These calculated values have been blurred a little, so none is exact

Compound, Symmetry, Case, Method, Remark, Result
Y2O3, Ia-3, "Sn migration by the interstitial mechanism, bixbyite, charge +4", approximate r2SCAN, -, migration barrier (in all three dimensions) 1.4 eV
rhombohedral LaAlO3, -, F substituting O and migrating via a O vacancy in charge state +1, approximate r2SCAN, At the highest saddle the closed shell isn't the lowest electronic state, activation energy for migration (in all three dimensions) 2.55 eV
In2O3, Ia-3, "migration of interstitial Fe, bixbyite, charge +2, unpaired electrons: 4", approximate r2SCAN, -, migration enthalpy (in all three dimensions) 0.33 eV
AlN, -, "B atom at an interstitial site, q = -1, wurtzite, unpaired electrons: 2", approximate HSE06, "If the spin changes on the way, to 0 unpaired electrons, the barrier in r2SCAN could be as low as 0.70 eV; In HSE06 the form with 0 unpaired electrons is 0.08 eV lower, and its own barrier is 0.64 eV", migration barrier (within the (0 0 1) plane) 1.91 eV
HfO2, -, "Ni in interstitial configuration in charge state +2, polar orthorhombic, unpaired electrons: 2", approximate r2SCAN, -, kinetic barrier to long-range diffusion (along [0 0 1]) 2.55 eV
YOF, -, "-1 state of interstitial B atoms, rhombohedral", approximate r2SCAN, At the lowest form the closed shell isn't the lowest electronic state, energy barrier for diffusion (excluding formation) (within the (0 0 1) plane) 0.36 eV
LiTaO3, R3c, "interstitial Ar atom in charge state 0, rhombohedral", approximate HSE06, -, migration barrier (in all three dimensions) 2.32 eV
ZrSiO4, I41/amd, "sulfur migration by the interstitial mechanism, zircon-type, charge -2", approximate r2SCAN, "In r2SCAN a form with the displaced host atom further from the guest, or the host further rearranged, lies up to 0.7 eV below the lowest compact form", migration barrier (along [0 0 1]) 0.09 eV
ZnO, P63mc, "diffusing Cu interstitials in the +1 charge state, wurtzite", approximate HSE06, -, migration barrier (within the (0 0 1) plane) 0.02 eV
GeO2, -, "Si_Ge bound to a nearest-neighbour Ge vacancy carrying total charge -4, rutile", approximate HSE06, -, migration enthalpy (along [0 0 1]) 2.58 eV
W, Im-3m, "Au migration by the vacancy mechanism, bcc, on W's site, paired with a vacancy of W", approximate r2SCAN, -, migration barrier (in all three dimensions) 2 eV
BN, P63/mmc, "interstitial silver diffusion, hexagonal, charge +1", approximate r2SCAN, -, long-range migration barrier (within the (0 0 1) plane) 0.07 eV